Surrogate-model predictions

Crystal; Symmetry; System; Theory; Migration barrier [eV]
Ge; Fd-3m; Sn migration by the vacancy mechanism, diamond-cubic, on Ge's site, paired with a vacancy of Ge, charge 0; ML-predicted r2SCAN; 1.07
wurtzite BeO; P6₃mc; diffusion of the As_O-V_O complex, q=-1; ML-HSE06; 4.98
Si; -; Zn diffusing interstitially, q=+1; ML-estimated HSE06; 0.47
tetragonal SrTiO₃; I4/mcm; N diffusing interstitially, q=+1; estimated r2SCAN; 1.1
La2O3; P-3m1; Se migration by the vacancy mechanism, hexagonal, on O's site, paired with a vacancy of O, charge 0; estimated HSE06; 3.05
α-quartz GeO₂; P3₁21; Fe diffusing interstitially, q=0; estimated r2SCAN; 0.37
ZnTe; -; diffusion of the As_Zn-V_Zn complex, q=+1; ML-estimated r2SCAN; 1.94
θ-Al₂O₃; C2/m; W diffusing interstitially, q=0; ML-predicted r2SCAN; 0.94
zircon-type ZrSiO₄; I4₁/amd; As diffusing interstitially, q=-1; ML-r2SCAN; 0.65
4H-SiC; P6₃mc; diffusion of the Bi_Si-V_Si complex, q=+2; estimated r2SCAN; 6.07
bixbyite Sc₂O₃; Ia3̄; Pd diffusing interstitially, q=+1; ML-estimated r2SCAN; 1.27
ZnSe; -; La diffusing interstitially, q=+3; ML-predicted r2SCAN; 1.32
hcp Co; P6₃/mmc; diffusion of the Li_Co-V_Co complex; surrogate r2SCAN; 0.82
GaAs; -; Si diffusing interstitially, q=+1; ML-r2SCAN; 0.82
Ag; -; vacancy-mediated vanadium diffusion on the Ag sublattice; estimated r2SCAN; 0.63
diamond-cubic C; Fd3̄m; Ag diffusing interstitially, q=0; surrogate HSE06; 1.91
rock-salt TaC; Fm3̄m; diffusion of the Br_Ta-V_Ta complex; ML-estimated r2SCAN; 4.52
AlAs; -; Si diffusing interstitially, q=-2; ML-r2SCAN; 1.04
orthorhombic YF₃; Pnma; Co diffusing interstitially, q=+3; ML-estimated r2SCAN; 2.07
cuprite Cu₂O; Pn3̄m; Mn diffusing interstitially, q=+2; ML-predicted r2SCAN; 0.5
rhombohedral LiTaO₃; R3c; diffusion of the S_O-V_O complex, q=+2; ML-predicted HSE06; 2.11
tetragonal ZrO₂; P4₂/nmc; Ar diffusing interstitially, q=0; ML-estimated r2SCAN; 1.23
monoclinic HfO₂; P2₁/c; N diffusing interstitially, q=+3; surrogate HSE06; 1.58
WC-type tantalum mononitride; P-6m2; gold–vacancy pair moving on the nitrogen sublattice; estimated r2SCAN; 4.83